| Compound | Symmetry | System | Functional | Remark | Result |
|---|---|---|---|---|---|
| monoclinic Li$_{3}$Ce$_{2}$AgS$_{6}$ | C2/m | silver on the cerium site, in the growth regime where the defect forms most readily | ML-r2SCAN+rVV10 with HSE06 band edges | further charges may be stable | defect formation energy at mid-gap 1.26 eV |
| tetragonal CaEu₂Bi₂ | I4/mmm | (110) facet | ML-DFT-r2SCAN | - | Ead of H using r²SCAN -0.45 eV |
| tetragonal Y₃In₂Al | P4/mmm | - | ML-DFT-r2SCAN | - | estimated VBM–CBM gap 0.00 eV |
| orthorhombic Cr₂Te₂IF | Imm2 | (001) facet | ML-r2SCAN+rVV10 | - | surface energy per unit area 0.17 J m⁻² |
| Ag3Sb on Ga2AsP(110) | - | - | ML-DFT-r2SCAN | - | interfacial energy per unit area (γ_int) 0.73 J m⁻² |
| orthorhombic W₂C(101)/tetragonal MgF₂(100) stack | - | - | ML-r2SCAN+rVV10 with HSE06 band edges | this method failed a lab check | n-type Schottky barrier 2.49 eV |
| monoclinic ZnMg(SO₄)₂ | P2₁/c | - | ML-r2SCAN+U | - | shear modulus of elasticity 45.7 GPa |
| Hf₅Sn₃–ZnSe(001) interface | - | - | ML-r2SCAN with HSE06 band edges | this method failed a lab check | n-type Schottky barrier 0.81 eV |
| rhombohedral ZrMoC₂ | R3̄m | (101̄7) facet | an ML model of the study of adsorption in HSE06 (starting from r2SCAN's structures) | - | HSE06 adsorption energy of H₂O -0.75 eV |
| orthorhombic Sr₂ScCoO₅ | Cmc2₁ | - | ML-DFT-r2SCAN | - | electron effective mass 24.7 mₑ |
| amorphous Si₀.₅Zr₀.₂₆Bi₀.₂₄O₁.₇₂N₀.₁₁ | - | - | ML-r2SCAN+rVV10 | a learned potential made the glass | Young's modulus 76 GPa |
| Co2GaF7 | P63/mmc | - | ML-r2SCAN+U | - | hole effective mass mp* 34 mₑ |